Learned estimates of DFT results for materials that may not exist.

We ran ML-r2SCAN+rVV10 on the (100) surface of CuBeTe2 [I-42d] and found that its work function φ is 5.3 eV. We ran ML-DFT (r2SCAN) on Co3Ga on amorphous SiO2 (remark: a learned potential made the glass) and found that its unrelaxed Wad is 0.4 J/m². When glassy Ta₉Te₄₀Se₅₁ is calculated with ML-r2SCAN+rVV10 (remark: a learned potential made the glass), the per-atom formation energy is -0.1 eV/atom. We ran ML-DFT (r2SCAN) on a single aluminum impurity atom in beta-Ca and found that its enthalpy of dissolution of the solute from its elemental form is 0.0 eV. We ran ML-r2SCAN+rVV10 on 2L-CrPS₄ (remark: this method failed a lab check) and found that its work of separation W_sep is 0.25 J/m². When Os(0001) on SrHfO3(001) (orthorhombic perovskite structure) is calculated with ML-r2SCAN+rVV10 with HSE06 band edges, the n-type SBH is 2.2 eV. We ran ML-hybrid DFT (HSE06) on the cubic CdCu₃O₄(110) surface [Pm3̄n] (from the bulk band edges) and found that its valence band maximum below the vacuum level is 6.3 eV. We ran ML-hybrid DFT (HSE06) on the Br_{Te} defect in cubic MgTe₂ [Pa3̄] (remark: further charges may be stable) and found that its donor level (+1/0) above Ev is 0.3 eV. When the monoclinic O₆Sn₂V(102̄) surface [P2₁] is calculated with ML-r2SCAN+U+rVV10, the surface energy σ is 1.3 J/m². We ran ML-DFT (r2SCAN) on Fe and Si on each other's sites in TiFeSi [Pnma] (charge: 0) and found that its E_f (close antisite pair) is 2.5 eV. When monoclinic BaCu₆Mn₉N₁₂Sr₂ [C2/m] is calculated with ML-DFT (r2SCAN), the E_f is -0.4 eV/atom. When the Ta_{Bi} defect in vacancy-ordered layered perovskite Bi₂Br₉Cs₃ (in the growth regime where the defect forms most readily) is calculated with ML-r2SCAN+rVV10 with HSE06 band edges (remark: further charges may be stable), the defect formation energy E^f for a mid-gap Fermi level is 0.8 eV. When SiGe(110) with a Ca₃Au overlayer is calculated with ML-r2SCAN with HSE06 band edges (remark: this method failed a lab check), the n-type SBH is 0.7 eV. We ran ML-DFT (r2SCAN) on a single silver impurity atom in fcc Zn and found that its enthalpy of dissolution of the solute from its elemental form is 0.2 eV. We ran ML-DFT (r2SCAN) on glassy 95.8SnO₂·4.2Al₂O₃ (remark: a learned potential made the glass) and found that its static k value is 14. We ran ML-DD-RSH-CAM on the N_{Te} defect in triclinic Al₆Mg₂S₂₀Te₃Y₈ [P1] (remark: further charges may be stable) and found that its acceptor ionization energy (0/-1) is 0.7 eV. When glassy Mg₄Sb₉Te₂₄Se₆₃ is calculated with an ML model of a learned potential, the mass density is 4.8 g cm⁻³. When orthorhombic Cu₄LaSc₂Si₄ [Immm] is calculated with ML-DFT (r2SCAN), the compression modulus is 117 GPa. We ran ML-r2SCAN and r2SCAN+rVV10 on rhombohedral Cr₃Na₃S₈Ti [R3̄m] and found that its static dielectric constant κ is 16. When monoclinic AgCaF₆Ni [C2/c] is calculated with ML-r2SCAN+U, the shear modulus μ is 23 GPa. We ran ML-DFT (r2SCAN) on hexagonal Ge₂La₄N [P6̄m2] and found that its shear modulus μ is 28 GPa. We ran ML-r2SCAN+rVV10 on Cmcm ZrSi2(010) on P3121 AlPO4(0001) (remark: this method failed a lab check) and found that its W_sep is 2.2 J/m². We ran ML-r2SCAN+rVV10 with HSE06 band edges on YScO₃(001) (Pnma) on MgV₂O₆(001) (C2/m) and found that its valence band offset of the film with respect to the substrate is 0.7 eV. We ran ML-r2SCAN+rVV10 on Cd(0001) on HfO2(100) (polar orthorhombic hafnia structure) (remark: this method failed a lab check) and found that its W_sep is 0.5 J/m². We ran ML-r2SCAN+U on monoclinic Li₃Ni₂O₆Ti [C2] and found that its valence-band hole effective mass is 3 m0. We ran ML-r2SCAN+U on K2Ga2Sb2O7 [P-3] (at 300 K) and found that its lattice thermal conductivity κ_pure of isotopically pure material is 1.8 W/mK. We ran ML-DFT (r2SCAN) on tetragonal BiFO [P4₁22] and found that its ε_inf is 4.1. When tetragonal Sc₈Sr₄Zr₉ [P4̄m2] is calculated with ML-DFT (r2SCAN), the E_f is 0.1 eV/atom. When a-Ni₃₉Zr₃₁Ir₂₃Co₇ is calculated with ML-DFT (r2SCAN) (remark: a learned potential made the glass), the mass density is 10.9 g cm⁻³. When triclinic AlDyN₅Sc₃ [P1] is calculated with ML-DFT (r2SCAN), the shear modulus μ is 135 GPa. We ran ML-HSE06 + SOC on GaAs/In0.375Al0.0625Ga0.5625As0.125P0.875 on AlAs0.4375P0.5625(001) (remark: this method failed a lab check) and found that its valence band offset of the first layer with respect to the second layer is 0.5 eV. When zirconium vacancy hopping in cubic Al₄C₄Sc₉Zr₃ [Pm3̄m] (path: the easiest) is calculated with ML-r2SCAN on a learned potential's paths, the migration barrier is 2.7 eV.